These calculated values have been blurred a little, so none is exact.

We consider MoSTe on WS2 (remark: this method failed a lab check: barrier for holes), for which the approximate r2SCAN+rVV10 with HSE06 band edges VBM of WS2 relative to MoSTe is about -1.28 eV.
Approximate r2SCAN puts the E(solute at interface) − E(solute in bulk GaAs) for Sb in place of As at the interface of In0.25Ga0.75As on GaAs(001) (0.78×10¹⁴ per cm²) at 0.00 eV.
According to approximate HSE06, the E(solute at interface) − E(solute in bulk InP) for Fe in place of Ga or In at the interface of In0.5Ga0.5As on InP(001) (1.43×10¹⁴ per cm²) equals about -0.02 eV.
Within the approximate r2SCAN approximation, the highest saddle-point energy for solute jumps for Sn migration by the vacancy mechanism in SiC (P63mc, 4H, on Si's site, paired with a vacancy of Si, charge 0, unpaired electrons: 2) takes the value about 4.9 eV.
In the case of the As_Ge–F_O center in rutile GeO2 (P4_2/mnm), the lowest obtained energy ΔE_min at 3.45 Å defect spacing and charge +2, measured from the closest-pair configuration from approximate r2SCAN is about -0.13 eV.
Evaluating the segregation energy per defect for a Σ3(112) grain boundary in Cu with C in hole 1, in a 2-fold cell with approximate r2SCAN (Ansatz, relaxing) gives -0.50 eV.
For a system consisting of Al- or Ga-site Fe at the Al0.5Ga0.5As-on-GaAs(001) interface (1.56×10¹⁴ per cm²), the approximate HSE06 energy difference ΔE for Ga-site substitution in the first Al0.5Ga0.5As atomic layer, measured from the main interface site is about 0.0 eV.
If approximate r2SCAN is used for an interstitial hydrogen atom at the interface of Al0.25Ga0.75N grown on (0001)-oriented GaN (2.85×10¹⁴ per cm²), the resulting E(interstitial in GaN bulk) − E(main interface site) is about 0.0 eV.
Approximate r2SCAN puts the association energy (Al_Hf′ + Zr_Hf× → (Al_Hf–Zr_Hf)′, isolated defects minus complex) for the Al_Hf–Zr_Hf center in monoclinic HfO2 at 0.25 eV.
The approximate r2SCAN energy of segregation from the silicon interior to the interface for Mg_Ge or Mg_Si at the Si0.75Ge0.25/Si(001) interface (0.84×10¹⁴ per cm²) (remark: the alloy is an ordered stand-in) is -0.3 eV.
The approximate r2SCAN functional places the rigid work of separation for crystalline Ti3MoN4 on amorphous Al2O3 with 7 O/nm² between them (remark: a learned potential made the glass) at 3.52 J/m2.
In this work, the E(solute at interface) − E(solute in bulk In0.5Ga0.5P) for As- or P-site O at the In0.5Ga0.5P-on-GaAs(001) interface (0.78×10¹⁴ per cm²) at the approximate r2SCAN level is 0.01 eV.
Approximate r2SCAN+rVV10 with HSE06 band edges puts the CBM of CaO2 relative to BaTiO3 for a film of tetragonal CaO2 (001) on orthorhombic BaTiO3 (100) at about 2.7 eV.
Approximate HSE06 E(solute at interface) − E(solute in bulk In0.5Al0.5P) for N substituting for P at the In0.5Al0.5P/In0.5Ga0.5P(001) heterointerface (1.55×10¹⁴ per cm²): -0.04 eV.
